Machine-learning estimates, not calculations

tetragonal Hf3Te2(001) covered by tetragonal Sn(101) by ML-predicted r2SCAN+rVV10 → ideal work of separation 0.4 J m-2
rhombohedral RbHoO2(0001) covered by cubic CoSi(111) by ML-predicted r2SCAN+rVV10 (remark: this method failed a lab check: work of separation) → ideal work of separation 0.6 J m-2
Fm-3m LaMg3(100) on P4/nmm Ba2OTe(001) by ML-predicted r2SCAN+rVV10 (remark: this method failed a lab check: work of separation) → ideal work of separation 0.8 J m-2
Fm-3m Ir(100) on Pm-3m ErMg(111) by ML-predicted r2SCAN+rVV10 → ideal work of separation 4.7 J m-2
cubic Ca(110) covered by cubic YSe(100) by ML-predicted r2SCAN+rVV10 → ideal work of separation 0.7 J m-2
SiO2(100) (P41212) covered by tetragonal Mo5Si3(110) by ML-predicted r2SCAN+rVV10 (remark: this method failed a lab check: work of separation) → ideal work of separation 2.6 J m-2
fcc Rh(100) covered by C15 MgCu2(110) by ML-predicted r2SCAN+rVV10 → ideal work of separation 4 J m-2
cubic LaTe(100) covered by tetragonal MoSi2(101) by ML-predicted r2SCAN+rVV10 → ideal work of separation 1.7 J m-2